Mg vacancy in NaMgScSe3 (space group R3m) was studied in ML-r²SCAN with HSE06 band edges (remark: further charges may be stable), where its transition level above valence band (+1/0) equals 0.17 eV. Within ML-r²SCAN, the (Ga_Zn + Zn_Ga) defect complex in Ca₄La₆Zn₁₅Ga₅Pt₂₀ (space group P1̄) (charge: 0) is found to have an energy to exchange two nearby atoms of -0.09 eV. Within ML-r²SCAN+rVV10, MgSe(100) [Fm3̄m]/BaZnO₂(101̄0) [P3₁21] (remark: this method failed a lab check) is found to have a work of separation of 1.18 J/m². Within ML-r²SCAN, La₄In₉Cu₂Pt₄ (space group P4) is found to have a shear modulus of 33.1 GPa.